Al(111)/ZrO2(210) (polar orthorhombic hafnia structure) stack
functional: ML-r2SCAN+rVV10
remark: this method failed a lab check
work of separation: 1.19 J/m²

AgMg(110) on KCl(110) (rock salt structure)
functional: ML-r2SCAN+rVV10
remark: this method failed a lab check
work of separation: 0.37 J/m²

Sb(0001)/Ti2N(110) (anti-rutile type) stack
functional: ML-r2SCAN+rVV10
remark: this method failed a lab check
work of separation: 2.35 J/m²

Sn(100)/GaPO4(01−12) (berlinite type) stack
functional: ML-r2SCAN+rVV10
remark: this method failed a lab check
work of separation: 0.50 J/m²

Ir(001)/Ga2O3(010) (β-gallia structure) stack
functional: ML-r2SCAN+rVV10
remark: this method failed a lab check
work of separation: 2.51 J/m²

Mg(0001)/Bi2O3(010) (bismite type) stack
functional: ML-r2SCAN+rVV10
remark: this method failed a lab check
work of separation: 1.10 J/m²

Ni(001)/VB(101) (CrB type) stack
functional: ML-r2SCAN+rVV10
remark: this method failed a lab check
work of separation: 4.80 J/m²

Tl(0001)/Al2O3(11−20) (corundum structure) stack
functional: ML-r2SCAN+rVV10
remark: this method failed a lab check
work of separation: 0.48 J/m²

Pb(001)/Li3PO4(010) (lithiophosphate type) stack
functional: ML-r2SCAN+rVV10
remark: this method failed a lab check
work of separation: 0.30 J/m²

Fe(110)/K-terminated KMgF3(001) (cubic perovskite type) stack
functional: ML-r2SCAN+rVV10
remark: this method failed a lab check
work of separation: 0.35 J/m²

Ca(111)/Sr-terminated SrZrO3(101) (orthorhombic perovskite type) stack
functional: ML-r2SCAN+rVV10
remark: this method failed a lab check
work of separation: 0.98 J/m²

Cu3Au(111) on LiYF4(112) (scheelite structure)
functional: ML-r2SCAN+rVV10
remark: this method failed a lab check
work of separation: 0.44 J/m²

Au(001)/NaF(110) (rock salt type) stack
functional: ML-r2SCAN+rVV10
remark: this method failed a lab check
work of separation: 0.53 J/m²

Cd(0001)/MgGa2O4(001) (spinel type) stack
functional: ML-r2SCAN+rVV10
remark: this method failed a lab check
work of separation: 0.52 J/m²

Zn(0001)/TiO2(001) (anatase structure) stack
functional: ML-r2SCAN+rVV10
remark: this method failed a lab check
work of separation: 0.62 J/m²

Zr(0001)/Y2O3(110) (bixbyite type) stack
functional: ML-r2SCAN+rVV10
remark: this method failed a lab check
work of separation: 1.75 J/m²

Pt(001)/Li2SiO3(100) (lithium metasilicate type) stack
functional: ML-r2SCAN+rVV10
remark: this method failed a lab check
work of separation: 0.71 J/m²

Ni(111)/Sc-terminated ScB2(0001) (aluminium diboride type) stack
functional: ML-r2SCAN+rVV10
remark: this method failed a lab check
work of separation: 4.42 J/m²

Rh(111) on B-ended ZrB2(0001) (aluminium diboride structure)
functional: ML-r2SCAN+rVV10
remark: this method failed a lab check
work of separation: 5.37 J/m²

Cu(001)/ZnTiO3(0001) (ilmenite type) stack
functional: ML-r2SCAN+rVV10
remark: this method failed a lab check
work of separation: 1.19 J/m²

CuAu(101) on B-ended AlB2(10−14) (aluminium diboride structure)
functional: ML-r2SCAN+rVV10
remark: this method failed a lab check
work of separation: 2.53 J/m²

Ta(110) on Nb-ended NbB2(0001) (aluminium diboride structure)
functional: ML-r2SCAN+rVV10
remark: this method failed a lab check
work of separation: 5.48 J/m²

Sb(0001) on YF3(010) (β-YF3 structure)
functional: ML-r2SCAN+rVV10
remark: this method failed a lab check
work of separation: 0.21 J/m²

Cu3Au(111) on CaWO4(001) (scheelite structure)
functional: ML-r2SCAN+rVV10
remark: this method failed a lab check
work of separation: 0.49 J/m²

Sn(100)/ZrO2(101) (tetragonal zirconia structure) stack
functional: ML-r2SCAN+rVV10
remark: this method failed a lab check
work of separation: 0.51 J/m²

CuAu(101)/Li2O(110) (antifluorite type) stack
functional: ML-r2SCAN+rVV10
remark: this method failed a lab check
work of separation: 1.01 J/m²

Sn(100) on CeO2(110) (fluorite structure)
functional: ML-r2SCAN+rVV10
remark: this method failed a lab check
work of separation: 1.14 J/m²

Ag(111) on RhSi(001) (FeSi structure)
functional: ML-r2SCAN+rVV10
remark: this method failed a lab check
work of separation: 2.11 J/m²

Sn(100)/V2O5(001) (shcherbinaite type) stack
functional: ML-r2SCAN+rVV10
remark: this method failed a lab check
work of separation: 0.69 J/m²

Mo(110) on OsO2(101) (rutile structure)
functional: ML-r2SCAN+rVV10
remark: this method failed a lab check
work of separation: 4.19 J/m²

Ni(001)/Al-terminated AlB2(0001) (aluminium diboride type) stack
functional: ML-r2SCAN+rVV10
remark: this method failed a lab check
work of separation: 4.47 J/m²

Ag(111) on LiTaO3(10−10) (lithium niobate structure)
functional: ML-r2SCAN+rVV10
remark: this method failed a lab check
work of separation: 0.62 J/m²